About these data: all values are estimated by a machine-learned model of the named method and are neither calculated nor measured. Some random noise has been added.

The surrogate HSE06 result for the pairwise binding energy of the Be_Zn substitutional defect directly beside Se at a site normally held by O in wurtzite ZnO (remark: all defects neutral) is 0.5 eV.
[surrogate r2SCAN] The relaxed film-substrate work of separation for the Ir(111)/Ru-ended caesium chloride-type RuSi(111) interface after the addition of C at a dose of 2.3e14 cm^-2 (remark: not checked against measurements) is about 3.0 J/m².
Surrogate HSE06 | one Zn atom in place of a host In atom and Al occupying one In site on neighbouring sites in In2O3 (Ia-3) (remark: all defects neutral) | pairwise binding energy | about 0.0 eV
With exchange and correlation described by surrogate HSE06, the pair stabilization energy (energy saved by combining two neutral defects into a neutral complex) for the 1NN complex of the Pt interstitial with the Y_Ga substitutional defect in InGaAs2 (P-4m2) is 0.8 eV.
This section concerns the Pb(111)/HfGeO4(112) (scheelite structure) stack with N at a dose of 2.3e14 cm^-2 between the layers (remark: this method failed a lab check: a work of adhesion's change between two substrates), whose relaxed interfacial work of separation in surrogate r2SCAN+rVV10 is 1.0 J/m2.
The surrogate r2SCAN prediction for the relaxed adhesion energy (work per area to split the interface, minimized over which surface keeps the impurity) of an interface holding a sheet density of 1.2e15 C atoms per cm² between Cu(111) and Pd2Si(10-11) (Fe2P structure) (remark: not checked against measurements) is 1.0 J/m2.
Going by surrogate HSE06, the complex binding energy (sum of the two neutral formation energies minus that of the neutral pair) for zinc-blende ZnSe with the Cu interstitial sitting right next to the Zr-on-Zn substitution should be 0.6 eV.
For a single Ni interstitial sitting between the ScSb (relaxed from COD 1527139) film and the Si(001) surface (remark: an idealized interface), the surrogate r2SCAN interfacial segregation energy is -2.32 eV.
The surrogate r2SCAN prediction for the segregation energy per dopant atom of an extra Co atom between lattice sites at the interface between Os and SiGe(001) (remark: an idealized interface) is about -2.49 eV.
This section concerns the N interstitial bound to the Bi4V complex in silicon (remark: all defects neutral), whose incremental interstitial binding energy in surrogate HSE06 is 0.7 eV.
For one F atom in place of a host Si atom in the first coordination shell of the Y_Ge substitutional defect in SiGe, ordered as zinc blende (the real alloy is random), the pair stabilization energy (energy saved by combining two neutral defects into a neutral complex) at the surrogate HSE06 level of theory is about 3.9 eV.
What does surrogate r2SCAN give for the bulk-to-interface transfer energy (dopant energy at the best interface site minus that in the semiconductor) of Al on a host lattice site at the junction of ScSi and Ge(110) (remark: an idealized interface)? about -0.3 eV.
Here the work of adhesion (energy per area to part the interface into relaxed surfaces, leaving the impurity where the energy is lower) for the Cu3Au(111)/IrO2(110) (rutile structure) boundary decorated with 4.2e14 atoms/cm² of S (remark: not checked against measurements) is given by surrogate r2SCAN as 1.08 J/m2.
For a system consisting of the Cu-on-Zn substitution next to one Sc atom in place of a host Zn atom in zinc-blende ZnTe, the surrogate HSE06 binding energy (separated minus paired, all defects neutral) is about 1.9 eV.
Turning to a film of Os(0001) on Co2Si-type Ni2Si(210) with 0.58 ML of S at the interface (remark: this method has passed no lab check, and failed one on pairs that react), the surrogate r2SCAN+rVV10 relaxed work of separation amounts to about 0.9 J/m².
Result for SiGe containing a single Al atom replacing Si and an extra Co atom between lattice sites as nearest neighbours, surrogate HSE06 level, pair binding energy (energy of the isolated neutral defects minus that of the neutral pair): 0.8 eV.
